# Approximate values from a learned model for real and hypothetical materials

crystal & space group & method & direct absorption onset at α = 1 μm⁻¹ [eV] \\
\hline
trigonal Sr₄TiSn₃Si₁₂O₃₆ & P312, trigonal & ML-r2SCAN shifted to the HSE06 gap & 5.44 \\
LiMg2RhH8 & P-3m1 & ML-r2SCAN shifted to the HSE06 gap & 4.18 \\